According to ML-DFT-r2SCAN, CaSi on ZnSe(110) has an interface energy of -1.61 J/m². According to ML-r2SCAN+rVV10 with HSE06 band edges, gold(110) deposited on Si2CN4(100) (remark: this method failed a lab check) has an electron barrier of 3.79 eV. At the ML-HSE06 with spin–orbit coupling level, the InxAl1−xSb (x = 0.8125)–gallium antimonide heterointerface, coherently strained to (001)-oriented In0.9375Ga0.0625Sb (remark: this method failed a lab check) shows an electron barrier from the first layer into the second of -0.25 eV. At the ML-RPBE level, the (110) facet of Mg8NiCo12PdAs12 [Pm-3m, no. 221] shows an adsorption energy of H by RPBE of -0.63 eV. According to ML-DFT-r2SCAN, the (211) facet of V8Co [I4/mmm, no. 139] has a surface energy of 2.86 J/m². According to ML-r2SCAN+rVV10, amorphous Sn47In46Al7 oxide (remark: a learned potential made the glass) has a Young's modulus of 120 GPa. According to ML-DFT-HSE06, a K atom occupying a Ba lattice site in monoclinic Ba2MgSi2O7 (remark: further charges may be stable) has a transition level above valence band (0/-1) of 0.69 eV. According to ML-DFT-r2SCAN, the (111) facet of Pb2Bi [I4/mmm, no. 139] has a work function of 3.87 eV. According to ML-r2SCAN+rVV10, the Ge2ON2(110)/Bi2GeTe4(0001) interface (remark: this method failed a lab check) has a work of separation of 0.43 J/m². At the ML-DFT-r2SCAN level, Nb3Ir deposited on a-SiO2 (remark: a learned potential made the glass; this method failed a lab check) shows an effective work function of 3.98 eV. According to ML-DFT-r2SCAN, Ag2Zn7Al2 [C2/m, no. 12] has a plasma frequency of 6.50 eV. At the ML-DFT-r2SCAN level, VSi deposited on a-Al2O3 (remark: a learned potential made the glass; this method failed a lab check) shows an effective work function of 4.22 eV.